CdGe<sub>5</sub>Te<sub>6</sub> (11-20) [P3m1, #156]
functional: ML-r²SCAN
ionization potential: 4.91 eV

I<sub>4</sub>BrCl<sub>3</sub> (1 1 -1) [P2/c, #13]
functional: ML-r2SCAN+rVV10
ionization potential: 6.60 eV